Machine-learning estimates for materials that may not exist (not first-principles results)

| crystal | method | remark | zero-frequency dielectric constant |
|---|---|---|---|
| amorphous Ta53Co47 oxide | ML-r²SCAN | a learned potential made the glass | 17 |
| glassy Hf0.62Al0.32Ba0.06O1.78 | ML-r²SCAN | a learned potential made the glass | 15 |
| glassy Bi0.47Te0.26Zr0.14Al0.13O1.7 | ML-r²SCAN | a learned potential made the glass | 22 |
| glassy Al0.36Zn0.3In0.24Sn0.1O1.4 | ML-r²SCAN | a learned potential made the glass | 12 |
| glassy Ba0.59Hf0.41O1.41 | ML-r²SCAN | a learned potential made the glass | 15 |
| glassy Ta0.72Sr0.28O2.08 | ML-r²SCAN | a learned potential made the glass | 16 |
| glassy Hf0.6Sr0.25Ge0.15O1.75 | ML-r²SCAN | a learned potential made the glass | 15 |
| glassy Na0.41Hf0.35H0.24 (density 2.640 g/cm³) | ML-r²SCAN | a learned potential made the glass | 15 |
| glassy aluminum titanium hafnium oxynitride (Al0.59Ti0.28Hf0.13O0.943N0.508) | ML-r²SCAN | a learned potential made the glass | 16 |
| glassy Al0.52Si0.27Hf0.21O1.74 | ML-r²SCAN | a learned potential made the glass | 9 |
| amorphous Ge45Sb3Se30Te22 | ML-r²SCAN | a learned potential made the glass | 26 |
| amorphous B42Ga31In27 oxide | ML-r²SCAN | a learned potential made the glass | 9 |